Task: estimate the ML-r2SCAN result for hexagonal Hf₃BiPd₄Au₈ intermetallic (space group P-62m, No. 189).
Answer: ε2^inter(3 eV) 16

Q: What does ML-r2SCAN give for rhombohedral Zr₃TiLa₄ intermetallic (space group R3m, No. 160)?
A: The ε2^inter(3 eV) is 13.

Task: estimate the ML-r2SCAN result for orthorhombic Ba₃La₂BeSn₅Pd₃ (space group Immm, No. 71).
Answer: ε2^inter(3 eV) 10

Task: estimate the ML-r2SCAN result for PaW5Pt4 (space group P4/mmm).
Answer: ε2^inter(3 eV) 21

Q: What does ML-r2SCAN give for orthorhombic copper zinc boride Cu₄ZnB₃ (space group Pmmm, No. 47)?
A: The ε2^inter(3 eV) is 10.

Task: estimate the ML-r2SCAN result for tetragonal Ba₁₀Zn₃Co₂Si₃Ge₂ (space group P4/mmm, No. 123).
Answer: ε2^inter(3 eV) 9

Task: estimate the ML-r2SCAN result for monoclinic Zn₂Ag₂Ni₃ intermetallic (space group P2₁/c, No. 14).
Answer: ε2^inter(3 eV) 11

Task: estimate the ML-r2SCAN result for NaTi3VPd3 (space group P-42m).
Answer: ε2^inter(3 eV) 14

Q: What does ML-r2SCAN+rVV10 give for Ba14NbAg4CN2 (space group Cm)?
A: The ε2^inter(3 eV) is 4.9.

Task: estimate the ML-r2SCAN result for La8ZnIn3 (space group Cmc21).
Answer: ε2^inter(3 eV) 9

Q: What does ML-r2SCAN give for trigonal cadmium nickel selenide CdNi₂Se₃ (space group P-3m1, No. 164)?
A: The ε2^inter(3 eV) is 10.

Q: What does ML-r2SCAN give for tetragonal Zr₄ZnTh intermetallic (space group I422, No. 97)?
A: The ε2^inter(3 eV) is 13.

Q: What does ML-r2SCAN give for tetragonal NbIrRh₆ intermetallic (space group P4/mmm, No. 123)?
A: The ε2^inter(3 eV) is 24.

Q: What does ML-r2SCAN give for monoclinic Mg₂V₆GaAl intermetallic (space group C2/m, No. 12)?
A: The ε2^inter(3 eV) is 19.

Q: What does ML-r2SCAN give for triclinic HfZrSbAs (space group P1, No. 1)?
A: The ε2^inter(3 eV) is 15.

Task: estimate the ML-r2SCAN result for tetragonal Nb₃Ru intermetallic (space group P4/mmm, No. 123).
Answer: ε2^inter(3 eV) 20